{"formula": "tetragonal Sr2CaRh4As3", "sg": "P-4m2", "xc": "ML-r2SCAN", "unscreened plasma frequency [eV]": 2.73}
{"formula": "tetragonal Y2HfPt9", "sg": "P4/mmm", "xc": "ML-r2SCAN", "unscreened plasma frequency [eV]": 4.09}
{"formula": "orthorhombic La11Zn4Ga9", "sg": "Cmmm", "xc": "ML-r2SCAN", "unscreened plasma frequency [eV]": 2.23}
{"formula": "orthorhombic PrY2InGePt5", "sg": "Amm2", "xc": "ML-r2SCAN, from the Fermi surface", "mean plasma frequency [eV]": 3.62}
{"formula": "HoMgPd", "sg": "P-62m", "xc": "ML-r2SCAN", "unscreened plasma frequency [eV]": 3.51}
{"formula": "tetragonal Ga2CuHgAu2", "sg": "I4mm", "xc": "ML-r2SCAN+rVV10, from the Fermi surface", "mean plasma frequency [eV]": 7.15}
{"formula": "rhombohedral Sc9Si2SnGe3Te6As3", "sg": "R-3", "xc": "ML-r2SCAN+rVV10", "unscreened plasma frequency [eV]": 1.57}
{"formula": "cubic TaCu4Ir", "sg": "F-43m", "xc": "ML-r2SCAN", "unscreened plasma frequency [eV]": 2.45}
{"formula": "SrHfIr2Al", "sg": "I-4m2", "xc": "ML-r2SCAN", "unscreened plasma frequency [eV]": 3.58}
{"formula": "hexagonal Sr2CoAl3", "sg": "P63/mmc", "xc": "ML-r2SCAN", "unscreened plasma frequency [eV]": 2.52}
{"formula": "orthorhombic Y3Ni2Ga9", "sg": "Immm", "xc": "ML-r2SCAN", "unscreened plasma frequency [eV]": 3.44}
{"formula": "MgNi2B2C", "sg": "I4/mmm", "xc": "ML-r2SCAN, from the Fermi surface", "mean plasma frequency [eV]": 3.68}